Machine-learning estimates, not calculations

compound & case & theory & remark & +2/+1 charge-state transition energy above the VBM [eV] \\
\hline
α-quartz SiO2 & substitutional B on the Si site immediately neighbouring the As_O substitutional defect & ML-predicted HSE06 & shallow levels aren't counted & 1.38 \\